A fitted model's guesses for materials that may not exist (not calculations).

ML-HSE gives an O monovacancy (V_O) in cubic Rb2BeSiO4 in F-43m, no. 216 (remark: further charges may be stable) a (+1/0) donor level above the valence band of 3.04 eV.